compound, theory, n-type Schottky barrier height [eV]
Cu(111) on Ga2O3(11−20) (corundum structure), ML-r2SCAN+rVV10 with HSE06 band edges, 0.82